Estimated by a model fitted to DFT

Crystal, Space group, System, Functional, Remark, Result
SiC, F-43m, "F migration by the interstitial mechanism, 3C, charge +1", ML-HSE06, -, migration barrier 2.7 eV
baddeleyite-type hafnium oxide, -, C-Cu pair (C(Hf)–Cu(i)), ML-HSE06, shallow levels aren't counted, transition level above valence band (+3/+2) 0.62 eV
wurtzite gallium nitride, "P63mc, no. 186", F-Na pair (F(N)–Na(i)), ML-predicted HSE06, -, binding energy (positive if they attract) (F_N(+2) + Na_i(+1) → F_N–Na_i(+3)) -1 eV
α-alumina, "R-3c, no. 167", Co-F pair (Co(i)–F(i)), ML-HSE06, -, binding energy (positive if they attract) (between neutral defects) 5.7 eV